Estimated by a model fitted to DFT

With ML-estimated r2SCAN+rVV10, we obtain for P4/mmm TiAlN2(001) [rock salt (100)] on Fddd TiSi2(001) a work of separation W_sep of 2.69 J m⁻².

Calculations on TaNi3(100) [Pmmn] on a Nb2Se(100) [C2/m] substrate with ML-estimated r2SCAN+rVV10 yield a work of separation W_sep of 2.94 J m⁻².

Calculations on Ti5Si4(100) [P4_12_12] on a CaSO4(001) [Cmcm] substrate with ML-estimated r2SCAN+rVV10 (remark: this method failed a lab check: work of separation) yield a work of separation W_sep of 0.84 J m⁻².

With ML-estimated r2SCAN+rVV10, we obtain for TaNi3(010) [Pmmn] on a TaB2(10-12) [P6/mmm] substrate a work of separation W_sep of 5.19 J m⁻².

Calculations on GaP(111)B [F-43m] on a ZnS(111)A [F-43m] substrate with ML-estimated r2SCAN+rVV10 yield a work of separation W_sep of 2.26 J m⁻².

Calculations on Nb2AlC(0001) [P6_3/mmc] on a LaRu2(111) [Fd-3m] substrate with ML-estimated r2SCAN+rVV10 yield a work of separation W_sep of 3.17 J m⁻².

With ML-estimated r2SCAN+rVV10, we obtain for I4/mcm V5Si3(110) on Pm-3m MgAu(111) a work of separation W_sep of 2.72 J m⁻².

Calculations on Ccce AuSn4(001) on Fm-3m Ir(100) with ML-estimated r2SCAN+rVV10 yield a work of separation W_sep of 3.51 J m⁻².